Machine-learning estimates, not calculations

estimated hybrid DFT (HSE06) run on GaSb, Te–La complex (Te_Sb–La_Ga) finished: binding energy of the complex for neutral pair from neutral constituents (positive if bound) = 0.22 eV
ML-estimated hybrid DFT (HSE06) run on 3C-SiC in #216, F–Cr complex (Fᵢ–Crᵢ) finished: binding energy of the complex for neutral pair from neutral constituents (positive if bound) = 3.21 eV
ML-estimated hybrid DFT (HSE06) run on GaAs, Y–Si complex (Y_Ga–Si_As) finished: binding energy of the complex for Si_As⁻ + Y_Ga⁰ -> (Si_As-Y_Ga)⁻ (positive if bound) = -0.12 eV
ML-estimated hybrid DFT (HSE06) run on sapphire (Al₂O₃), La–In complex (La_Al–In_Al) finished: binding energy of the complex for In_Al⁰ + La_Al⁰ -> (In_Al-La_Al)⁰ (positive if bound) = 0.12 eV
ML-predicted hybrid DFT (HSE06) run on InGaZnO₄ in #10, Li–La complex (Liᵢ–La_Zn), ordered alloy finished: binding energy of the complex for Fermi level at the conduction band minimum (positive if bound) = -0.2 eV
surrogate hybrid DFT (HSE06) run on bixbyite In₂O₃, Te–Al complex (Te_O–Al_In) finished: binding energy of the complex for Al_In⁰ + Te_O⁴⁺ -> (Al_In-Te_O)⁴⁺ (positive if bound) = 1.32 eV
estimated hybrid DFT (HSE06) run on MgO, Na–Fe complex (Na_Mg–Fe_Mg) finished: binding energy of the complex for neutral pair from neutral constituents (positive if bound) = 3.67 eV
estimated hybrid DFT (HSE06) run on rutile GeO₂, Te–C complex (Te_O–C_O) finished: binding energy of the complex for Fermi level at the valence band maximum (positive if bound) = -1.74 eV
estimated hybrid DFT (HSE06) run on InP, Sc–I complex (Sc_In–I_P) finished: binding energy of the complex for neutral pair from neutral constituents (positive if bound) = 0.24 eV
surrogate hybrid DFT (HSE06) run on GaN, O–vacancy complex (Oᵢ–V_Ga) finished: binding energy of the complex for V_Ga²⁻ + Oᵢ⁰ -> (V_Ga-Oᵢ)²⁻ (positive if bound) = 1.67 eV
ML-predicted hybrid DFT (HSE06) run on diamond cubic Si in Fd-3m, Au on Si's site next to interstitial Co finished: binding energy of the complex for Fermi level at the conduction band minimum (positive if bound) = 1.36 eV
ML-hybrid DFT (HSE06) run on polar orthorhombic HfO₂ in #29, La–In complex (La_Hf–In_Hf) finished: binding energy of the complex for In_Hf⁰ + La_Hf⁰ -> (In_Hf-La_Hf)⁰ (positive if bound) = 0.91 eV